Task: estimate the ML model of a learned potential result for amorphous Si64Ta27Ti9 oxynitride with 39% N.
Answer: mass density 4.28 g/cm^3

Q: What does an ML model of a learned potential give for amorphous Si85Ta10Sc5 oxide?
A: The mass density is 2.72 g/cm^3.

Task: estimate the ML model of a learned potential result for amorphous Ge₃₉As₁₈S₄₃ (at.%).
Answer: mass density 3.66 g/cm^3

Task: estimate the ML model of a learned potential result for amorphous La₀.₅₁Si₀.₄₄Ti₀.₀₅O₁.₃₃N₀.₂₇.
Answer: mass density 4.83 g/cm^3

Task: estimate the ML model of a learned potential result for amorphous (La₂O₃)₀.₅₁₅(SiO₂)₀.₄₈₅.
Answer: mass density 5.27 g/cm^3

Task: estimate the ML model of a learned potential result for amorphous (Al₂O₃)₀.₂₇₅(Ta₂O₅)₀.₂₅₂(SiO₂)₀.₄₇₃.
Answer: mass density 4.15 g/cm^3

Q: What does an ML model of a learned potential give for amorphous Sb₁₃Te₃₁Se₅₆ (at.%)?
A: The mass density is 5.10 g/cm^3.

Task: estimate the ML model of a learned potential result for amorphous (SiO₂)₀.₅₅₁(Y₂O₃)₀.₂₄₆(Ta₂O₅)₀.₂₀₃.
Answer: mass density 4.92 g/cm^3

Q: What does an ML model of a learned potential give for amorphous Si17Sb83?
A: The mass density is 5.36 g/cm^3.

Q: What does an ML model of a learned potential give for amorphous (SiO₂)₀.₆₃₉(Y₂O₃)₀.₂₈₆(La₂O₃)₀.₀₇₅?
A: The mass density is 4.11 g/cm^3.

Q: What does an ML model of a learned potential give for amorphous Te11Ge15Sb4S70?
A: The mass density is 2.91 g/cm^3.

Q: What does an ML model of a learned potential give for amorphous Sb61Sr31Ta8 oxynitride with 36% N?
A: The mass density is 5.10 g/cm^3.